Estimates, from a fitted model

# ML-estimated direct gap [eV]; ML-estimated thermal conductivity k [W/(m K)]; ML-estimated band gap [eV]
Ge2CuSe4, 1.18 1.9 1.19
AlH4Se2I2Br, 3.98 1.1 3.80
TiCu4S4 [P-43m], 1.86 2.0 1.55
ZrAsO5, 5.99 6.6 5.27
Nd0.75Gd0.25FeO3, 2.31 3.7 2.05
CsCaAsS4, 3.08 1.1 2.79
ScH6N3, 4.57 3.6 4.18
IrBiTe, 0.70 5.1 0.24
Ni0.9894Zn0.0306O2, 1.42 27 1.00
TaBiPb2O6, 2.87 1.0 2.79
Hg2SiTe4, 0.95 0.63 1.00
BiSCl0.27F0.73, 2.25 0.9 1.74
LiH3B3S3, 3.95 3.8 3.79
Sb2SiZn, 1.40 13 1.18
La0.21Bi1.79S3, 1.38 0.66 1.02
K0.8Ag0.2Br, 5.14 0.74 4.58
In8Ge2Te11, 0.78 0.60 0.65
Te0.74Se0.26, 0.71 1.4 0.67
NiIn2Te4, 0.77 1.4 0.61
LiFeS2, 1.65 7.7 1.19
Ge0.48Sn0.52S, 1.45 1.1 1.36
Sr(OH)Br, 6.01 2.2 5.75
CsSrAsO4, 6.13 1.6 5.32
BaCo2S4, 1.10 2.0 0.77
Sb0.58Bi0.268V1.072S3.08, 1.03 1.0 0.74
Hf3Zr6Br3N11, 2.80 6.5 2.49
Bi1.92Cr0.08Se3, 0.51 0.8 0.41
Er3ScS6, 2.33 1.7 2.06
EuAlCuSe3, 2.09 1.2 2.19
cubic Se4TiTl4 [F-43c], 1.46 0.31 1.34
DyMgScS4, 2.80 2.5 2.83
Bi2Te2.39O0.61, 0.31 0.8 0.26